{"formula": "amorphous Ti0.6Al0.4O1.8 on monolayer MoSe2", "xc": "ML-r2SCAN with hybrid band edges", "remark": "a learned potential made the glass; this method failed a lab check", "electron barrier height [eV]": 0.44}
{"formula": "amorphous B0.7Ga0.3Te1.29N0.14/GaAs interface", "xc": "ML-r2SCAN with hybrid band edges", "remark": "a learned potential made the glass; this method failed a lab check", "electron barrier height [eV]": 1.31}